A fitted model's guesses:

* AgSrSb (P6_3/mmc), native Ag interstitial (Ag_i), in the growth that favours it most: ML-r2SCAN+rVV10 with HSE06 band edges (remark: further charges may be stable) formation energy with Fermi level in mid gap 1.87 eV
* hafnium zinc indium oxide glass (Zn/(Hf+Zn+In) = 0.23, In/(Hf+Zn+In) = 0.2): ML-DFT (r2SCAN) (remark: a learned potential made the glass) static dielectric constant 17.9
* Ir5Ba (P6/mmm), neutral Ir vacancy defect (v_Ir), Ir-rich: ML-DFT (r2SCAN) formation energy 0.44 eV
* rhombohedral Ge4As2Te7(0001) on top of tetragonal PbClF(001), lattice match 2: ML-r2SCAN+rVV10 (remark: this method failed a lab check) work of separation 0.25 J/m²
* amorphous Ba20S67Sc13: ML-DFT (r2SCAN) (remark: a learned potential made the glass) static dielectric constant 14.0
* NaCl-type TbAs(100) contact on cubic SrO(100): ML-r2SCAN+rVV10 with HSE06 band edges (remark: this method failed a lab check; 4f levels left out) electron barrier 1.85 eV
* Zn2Co4N (Fd-3m), neutral N vacancy defect (v_N), N-rich: ML-DFT (r2SCAN) formation energy 1.21 eV
* ZnCd2Se3 (Imm2), substitutional Li on the Zn site (Li_Zn): ML-hybrid DFT (HSE06) (remark: further charges may be stable) transition level above valence band (0/-1) 0.03 eV
* silicon magnesium boron oxide glass (Mg/(Si+Mg+B) = 0.3, B/(Si+Mg+B) = 0.07): ML-r2SCAN+rVV10 (remark: a learned potential made the glass) density 2.49 g/cm³
* orthorhombic Cu3Ge(100) on top of β-TeO3(0001), lattice match 2: ML-r2SCAN+rVV10 (remark: this method failed a lab check) work of separation 3.08 J/m²
* Pd2Hf3La3N3O10 (I2_12_12_1): ML-DFT (r2SCAN) predicted band gap 1.02 eV
* BiYF6 (R-3), (14-50) facet: an ML model of the study of adsorption in HSE06+D4 (starting from r2SCAN's structures) adsorption energy of CO by HSE06+D4 -0.43 eV